{"compound": "Sr8CrRh3O16", "space_group": "#121", "method": "ML-DFT (r2SCAN)", "shear modulus G [GPa]": 67}
{"compound": "SrHfBi2PtRh", "space_group": "#11", "method": "ML-DFT (r2SCAN)", "estimated band-gap energy [eV]": 0.00}
{"compound": "(011)-oriented Ca2CuRhN2 surface", "space_group": "#47", "method": "ML-DFT (r2SCAN)", "work function φ [eV]": 2.65}
{"compound": "SbO(AsO4)", "space_group": "#122", "system": "temperature: 300 K", "method": "ML-DFT (r2SCAN)", "isotopically pure κph [W/m·K]": 8.5}
{"compound": "CaLaAuIn", "space_group": "#216", "method": "ML-DFT (r2SCAN)", "shear modulus G [GPa]": 18.3}
{"compound": "Fe5Sr3", "space_group": "#139", "method": "ML-DFT (r2SCAN)", "shear modulus G [GPa]": 18.8}
{"compound": "Sr5Sn3Bi3F13", "space_group": "Cmmm", "system": "(010) surface", "method": "ML-DFT (r2SCAN)", "work function φ [eV]": 3.67}
{"compound": "Cu2CdHfS4", "space_group": "#111", "method": "ML-hybrid DFT (HSE06)", "estimated band-gap energy [eV]": 2.67}